{"formula": "NdZn3P3", "sg": "P63/mmc", "xc": "ML-r2SCAN", "remark": "4f levels left out", "predicted energy band gap [eV]": 0.30}
{"formula": "Gd2CaF2", "sg": "P-3m1", "xc": "ML-r2SCAN+rVV10", "predicted energy band gap [eV]": 0.00}
{"formula": "In3LaO6", "sg": "P2_1/c", "xc": "ML-r2SCAN", "predicted energy band gap [eV]": 2.45}
{"formula": "Ga3Cr2SeS8", "sg": "P2_1/c", "xc": "ML-r2SCAN", "predicted energy band gap [eV]": 0.00}